All results below come from a machine-learned surrogate that estimates what the named method would give; none is a calculation or measurement. Some random noise has been added.

Next is F on S's site next to interstitial Ni in zinc-blende ZnS (F-43m), where estimated DFT-HSE06 puts the binding energy E_b for neutral pair from neutral constituents (isolated defects minus complex) at 0.5 eV.
The binding energy E_b for neutral pair from neutral constituents (energy cost of separating the pair) that estimated DFT-HSE06 assigns to the Pt_La–Se_O complex in rhombohedral lanthanum aluminate (No. 167) is 2.14 eV.
For a Sn$_{\mathrm{Mo}}$-F$_{\mathrm{i}}$ pair in molybdenite (MoS$_{2}$) (P6$_{3}$/mmc, no. 194), estimated DFT-HSE06 gives the association energy (positive means attraction) for neutral pair from neutral constituents as 0.6 eV.
Entry for a vacancy on the Hf sublattice complexed with an Al interstitial in ordered Hf₀.₅Zr₀.₅O₂ (Pc, chemically ordered alloy): estimated DFT-HSE06 binding energy (positive = bound) for neutral defects = 10.0 eV.
For the niobium-tungsten pair (Nb$_{\mathrm{i}}$–W$_{\mathrm{i}}$) in c-boron nitride, the binding energy (positive if they attract) (between neutral defects) at the estimated DFT-HSE06 level of theory is 3.9 eV.
